Predictions of a model fitted to DFT:

We ran an ML model of the study of a defect (r2SCAN+rVV10, against HSE06's band edges) on a substitutional Au impurity at the Mn site (AuMn) in rhombohedral MnHgSeS (space group R3m) (remark: further charges may be stable) and found that its defect formation enthalpy at mid-gap E_F under the growth conditions most favourable to the defect is 0.60 eV.

We ran ML-r2SCAN+rVV10 with HSE06 band edges on cubic Ge(110) covered by orthorhombic Bi2TeO6(010), coincidence cell 2 and found that its valence band discontinuity ΔE_v (positive if higher in Bi2TeO6) is -2.48 eV.

We ran ML-r2SCAN+rVV10 on Rb6CBr3 (space group R-3c) and found that its plasma frequency is 0.68 eV.

We ran ML-HSE06 hybrid DFT on trigonal Pt2HfSe2 (space group P-3m1) and found that its predicted E_gap is 0.00 eV.

We ran ML-r2SCAN meta-GGA on orthorhombic CaPd2Cu (space group Pmmn) and found that its formation energy per atom is -0.42 eV/atom.

We ran ML-r2SCAN meta-GGA on orthorhombic Hf6Au5In (space group Cmmm) and found that its bulk modulus K is 145 GPa.

We ran ML-HSE06 hybrid DFT on a (011) slab of monoclinic Ca3SnSe4 (space group P2/c) (from the bulk band edges) and found that its valence band maximum below the vacuum level is 4.74 eV.

We ran ML-r2SCAN+rVV10 on Re3Se4F (space group C2/m) and found that its effective mass of electrons is 1.34 m₀.

We ran ML-vdW-DF-cx on Ru5CuSi4 (space group I4/mmm) and found that its predicted E_gap is 0.00 eV.

We ran ML-r2SCAN meta-GGA on monoclinic In2TiAm3N6 (space group C2/m) and found that its bulk modulus K is 164 GPa.

We ran ML-r2SCAN+rVV10 with HSE06 band edges on monoclinic Y2SiO5(20-1) with a CsCl-type SmRh(100) overlayer (remark: this method failed a lab check; 4f levels left out) and found that its Schottky barrier to the conduction band is 1.99 eV.

We ran ML-RPBE on a (211) slab of orthorhombic Hf8Fe7Co7NiSe (space group Imma) and found that its E_ads(N) from RPBE is -1.91 eV.

When a (132) slab of triclinic Al3Hg4Te2MoS6 (space group P-1) is calculated with ML-r2SCAN meta-GGA, the work function φ is 4.89 eV.

When F-43m ZnS(110) on Cm ScAl3N4(010) [wurtzite (11-20)] is calculated with ML-r2SCAN+rVV10 with HSE06 band edges, the valence band discontinuity ΔE_v (positive if higher in ZnS) is 0.55 eV.

When an isolated Mn solute atom in hexagonal Zr (space group P6_3/mmc) is calculated with ML-r2SCAN meta-GGA, the solution enthalpy referenced to the pure solute element is 0.36 eV.

When Sr5LaAg6 (space group Immm) is calculated with ML-r2SCAN meta-GGA, the formation energy per atom is -0.23 eV/atom.